These calculated values have been blurred a little, so none is exact.

The approximate DFT-HSE06 ΔEm for 3D migration for sodium hopping between interstitial positions in anatase TiO2 (I41/amd, No. 141, q=+1) is about 0.99 eV.
Note that the approximate DFT-r2SCAN ΔEm for 3D migration for vanadium hopping between interstitial positions in bixbyite In2O3 (Ia-3, No. 206, q=+3, unpaired electrons: 2) is 2.2 eV.
[approximate DFT-HSE06] The ΔEm for 3D migration for diffusion of aluminum-site yttrium via aluminum vacancies in corundum Al2O3 (R-3c, No. 167, q=-3) is about 2.45 eV.
The approximate DFT-r2SCAN value of the E_mig along [0 0 1] for bromine hopping between interstitial positions in zircon-type HfSiO4 (I41/amd, No. 141, q=+1) is about 0.48 eV.
According to approximate DFT-r2SCAN, the ΔEm for 3D migration for calcium hopping between interstitial positions in ordered zincblende Si0.5Ge0.5 (F-43m, No. 216, q=+2) equals about 1.39 eV.
With exchange and correlation described by approximate DFT-r2SCAN, the ΔEm for migration in the (0 0 1) plane for indium hopping between interstitial positions in hexagonal BN (P63/mmc, No. 194, q=+1) is 0.43 eV.
